ML-r2SCAN+rVV10 predicts that NbAsS₅ [C2] has a conduction-band effective mass of 1.09 mₑ.

ML-r2SCAN+rVV10 with HSE06 band edges gives hexagonal niobium nitride (101̄0)/copper gallium diselenide (110) (remark: this method failed a lab check) an n-type Schottky barrier height of 0.73 eV.

ML-r2SCAN on a learned potential's paths predicts that Se vacancy hopping in ZnSe [F4̄3m] (ion charge: -2, path: the easiest) has a diffusion barrier of 1.63 eV.

ML-DFT-r2SCAN gives AlSb₂O₆ [P4₂/mnm] a predicted energy gap of 0.00 eV.

ML-RPBE gives a NbY₁₀Ge₄As₅(0 1 1) slab [Pmmm] a RPBE-calculated hydrogen adsorption energy ΔE_H* of -0.77 eV.

ML-DFT-r2SCAN gives the v_As× defect in GdAsS [Pnma] (As-rich) a formation enthalpy of 1.24 eV.

ML-r2SCAN+rVV10 gives a ruthenium (101̄1) contact to 1L-HfSe₂ a rigid work of separation of 1.45 J/m2.

ML-DFT-r2SCAN gives PaAgN₂ [P6₃/mmc] a conduction-band effective mass of 1.91 mₑ.